film of Zn(0001) on TiC(001) by ML-r2SCAN+rVV10 (remark: this method failed a lab check) -> W_sep 1.5 J m⁻²
film of Nb(110) on B2O3(01−11) by ML-r2SCAN+rVV10 (remark: this method failed a lab check) -> W_sep 0.9 J m⁻²
film of Pt(001) on ScB2(10−11) by ML-r2SCAN+rVV10 (remark: this method failed a lab check) -> W_sep 4.8 J m⁻²
Pt(001) on Ta2C(01−11) (anti-CdI2 structure) by ML-r2SCAN+rVV10 (remark: this method failed a lab check) -> W_sep 5.1 J m⁻²
film of In(101) on ScB2(10−11) by ML-r2SCAN+rVV10 (remark: this method failed a lab check) -> W_sep 1.8 J m⁻²
CoAl(110) on Nb2O5(111) (B-type pentoxide structure) by ML-r2SCAN+rVV10 (remark: this method failed a lab check) -> W_sep 1.3 J m⁻²
film of Ru(0001) on Ni2B(112) by ML-r2SCAN+rVV10 (remark: this method failed a lab check) -> W_sep 4.7 J m⁻²
film of Cd(0001) on B-terminated MoB2(0001) by ML-r2SCAN+rVV10 (remark: this method failed a lab check) -> W_sep 1.6 J m⁻²
film of Pb(111) on rutile-structured TiO2(100) by ML-r2SCAN+rVV10 (remark: this method failed a lab check) -> W_sep 0.4 J m⁻²
film of Rh(001) on W-terminated W2B(001) by ML-r2SCAN+rVV10 (remark: this method failed a lab check) -> W_sep 6.4 J m⁻²
film of Ag(111) on SnO2(101) by ML-r2SCAN+rVV10 (remark: this method failed a lab check) -> W_sep 1.3 J m⁻²
film of Y(0001) on SnO2(101) by ML-r2SCAN+rVV10 (remark: this method failed a lab check) -> W_sep 5.0 J m⁻²
film of CuAu(101) on MoSi-terminated Mo5Si3(110) by ML-r2SCAN+rVV10 (remark: this method failed a lab check) -> W_sep 3.2 J m⁻²
film of Os(0001) on Y-terminated YB2(0001) by ML-r2SCAN+rVV10 (remark: this method failed a lab check) -> W_sep 4.1 J m⁻²
film of Al3Sc(111) on Hf-terminated SrHfO3(010) by ML-r2SCAN+rVV10 (remark: this method failed a lab check) -> W_sep 1.3 J m⁻²
film of Hf(0001) on Ti-terminated Ti2AlN(0001) by ML-r2SCAN+rVV10 (remark: this method failed a lab check) -> W_sep 4.4 J m⁻²
film of Ag(111) on ZrSi2(111) by ML-r2SCAN+rVV10 (remark: this method failed a lab check) -> W_sep 1.8 J m⁻²
V(110) on CaMoO4(112) (scheelite structure) by ML-r2SCAN+rVV10 (remark: this method failed a lab check) -> W_sep 2.6 J m⁻²
NiAl(110) on TaN(10−10) (tungsten carbide structure) by ML-r2SCAN+rVV10 (remark: this method failed a lab check) -> W_sep 2.0 J m⁻²
film of Cr(110) on N-terminated MoN(11−20) by ML-r2SCAN+rVV10 (remark: this method failed a lab check) -> W_sep 3.6 J m⁻²
film of Tl(0001) on Ta-terminated Ta2N(0001) by ML-r2SCAN+rVV10 (remark: this method failed a lab check) -> W_sep 2.4 J m⁻²
film of In(101) on KCl(001) by ML-r2SCAN+rVV10 (remark: this method failed a lab check) -> W_sep 0.3 J m⁻²
Cd(0001) on Sc-ended ScB2(11−21) (aluminium diboride structure) by ML-r2SCAN+rVV10 (remark: this method failed a lab check) -> W_sep 1.6 J m⁻²
Mo(110) on OsB2(210) (ruthenium diboride structure) by ML-r2SCAN+rVV10 (remark: this method failed a lab check) -> W_sep 4.5 J m⁻²
film of Pb(001) on NaF(001) by ML-r2SCAN+rVV10 (remark: this method failed a lab check) -> W_sep 0.2 J m⁻²
film of Cd(0001) on Ti-terminated Ti2GaC(0001) by ML-r2SCAN+rVV10 (remark: this method failed a lab check) -> W_sep 3.0 J m⁻²
film of Rh(111) on SnO2(100) by ML-r2SCAN+rVV10 (remark: this method failed a lab check) -> W_sep 1.8 J m⁻²
film of Na(110) on KBr(110) by ML-r2SCAN+rVV10 (remark: this method failed a lab check) -> W_sep 0.2 J m⁻²
film of Ca(111) on Pd2Si(11−21) by ML-r2SCAN+rVV10 (remark: this method failed a lab check) -> W_sep 2.5 J m⁻²
film of Co(0001) on Mg-terminated KMgF3(001) by ML-r2SCAN+rVV10 (remark: this method failed a lab check) -> W_sep 0.5 J m⁻²
V(110) on W-ended WC(0001) (tungsten carbide structure) by ML-r2SCAN+rVV10 (remark: this method failed a lab check) -> W_sep 5.7 J m⁻²
NiAl(110) on TiSi2(010) (C54 structure) by ML-r2SCAN+rVV10 (remark: this method failed a lab check) -> W_sep 2.9 J m⁻²